Calculated results with some random noise added

[approximate HSE06] monoclinic HfO2 (P21/c), Si on Hf's site next to W on Hf's site: binding energy (positive if they attract) (between neutral defects) = 0.05 eV